Machine-learning estimates, not calculations

estimated HSE06 run on HfO2 in Pca21, migration of interstitial Re, polar orthorhombic, charge +2 finished: energy barrier for diffusion (excluding formation) = 3 eV
ML-predicted HSE06 run on zinc-blende SiGe in F-43m, Ni interstitial with an interstitial F atom as its nearest neighbour, an ordered alloy finished: complex binding energy with E_F at mid-gap = 0.26 eV
ML-estimated HSE06 run on zinc-blende GaAs, substitutional Ag on the Ga sublattice paired with a Sr atom occupying a Ga site finished: binding energy for Ag_Ga(0) + Sr_Ga(0) → Ag_Ga–Sr_Ga(0) = 0.41 eV
surrogate HSE06 run on m-ZrO2, first-neighbour pair formed by N substituting for O and Ni on the Zr sublattice finished: binding energy with the Fermi level at the conduction band's bottom = -0.48 eV
ML-estimated HSE06 run on rutile SnO2, one Ge atom in place of a host Sn atom adjacent to Sc on the Sn sublattice finished: binding energy of the neutral pair = 0.33 eV
surrogate HSE run on hexagonal GeO2, magnesium-on-germanium substitution paired with interstitial vanadium (remark: shallow levels aren't counted) finished: acceptor ionization energy (0/−) = 4.3 eV
surrogate r2SCAN run on Al2O3, Fe interstitial in charge state 0, θ-phase finished: migration barrier = 0.15 eV
ML-estimated HSE06 run on 3C-SiC, Bi_Si-S_C complex (remark: shallow levels aren't counted) finished: transition level above valence band (+2/+1) = 1.83 eV